Machine-learning estimates, not calculations

γ-Ca$_2$GeO$_4$(100) covered by hexagonal Zr(10-10); estimated r2SCAN+rVV10 (remark: this method failed a lab check: work of separation); ideal work of separation: 1.61 J m⁻²
film of In(101) on ZrSi(111) (FeB type); estimated r2SCAN+rVV10 (remark: this method has passed no lab check, and failed one on pairs that react); ideal work of separation: 1.64 J m⁻²